ML-r2SCAN+rVV10 predicts that amorphous Zr-B-O-N (cation ratio Zr:B = 72:28, N/(N+O) = 0.21) (remark: a learned potential made the glass) has a per-atom formation energy of -2.94 eV/atom.

ML-DFT-r2SCAN gives CaGa₂Bi₂ in R3̄m, no. 166 a B0 of 40.9 GPa.

ML-DFT-r2SCAN predicts that ScHfGe in Pnma, no. 62 has a predicted band-gap energy of 0.00 eV.

ML-DFT-r2SCAN predicts that amorphous Al₂O₃ with a Co₃Rh overlayer (remark: a learned potential made the glass) has a work of adhesion Wad for rigid separation of 1.60 J/m2.